Values estimated by a neural network for real and hypothetical materials

crystal  symmetry  theory  result
orthorhombic Fe2Sn  #62  ML-DFT (r2SCAN)  direction-averaged coefficient of linear thermal expansion (CLTE) at room temperature 16.8 ppm/°C
tetragonal ZrMnPt2  #119  ML-DFT (r2SCAN)  modulus of elasticity in shear 72 GPa